Zr2CdZn2 [I4/mmm], (001) surface / ML-r²SCAN / work function 3.89 eV
RbLuGeTeO7 [Ima2] / ML-r²SCAN / bulk modulus 146 GPa
SmErO3 [Pbcm, #57], Sm vacancy (V_Sm) diffusion, ion charge: 3, path: the easiest / ML-r2SCAN on a learned potential's paths / migration barrier 2.98 eV
Cs3BSe3O12 [P2_1/c, #14] / ML-HSE06 / predicted band gap 5.64 eV
HoCu3Mn4O12 [Im-3] / ML-HSE06 (remark: 4f levels left out) / predicted band gap 0.00 eV
PdPb2 on top of c-BN(110) / ML-r2SCAN with HSE06 band edges (remark: this method failed a lab check) / electron barrier 2.00 eV
C13H18N6O [P-1, #2], (1 1 1) surface / ML-r2SCAN+rVV10 / ionization energy 5.44 eV
Ni2Co3O8 [C2] / ML-r2SCAN+U (remark: without LO-TO splitting) / top optical phonon 676 cm-1
a-TeWPbOx (Te:W:Pb = 38:36:26) / ML-r²SCAN (remark: a learned potential made the glass) / static dielectric constant 19.9
Bi3SbTe6 [R-3m, #166], Cr replacing Te / ML-r2SCAN+rVV10 with HSE06 band edges (remark: further charges may be stable) / transition level above valence band (+1/0) 0.13 eV
amorphous Al87Ge13 oxide / ML-r2SCAN+rVV10 (remark: a learned potential made the glass) / Young's modulus 155 GPa
MgAg4Bi [F-43m, #216], (1 1 0) surface / ML-RPBE / adsorption energy of C by RPBE 4.06 eV